Surrogate-model predictions

| compound | method | remark | work of separation [J/m²] |
|---|---|---|---|
| Fd-3m LuIr₂(111) on R-3c NaNO₃(0001) | ML-r2SCAN+rVV10 | this method failed a lab check: work of separation | 2.1 |
| Pnnm CrB₄(101) on P6₃/mmc Nb₄AlC₃(0001) | ML-r2SCAN+rVV10 | - | 5 |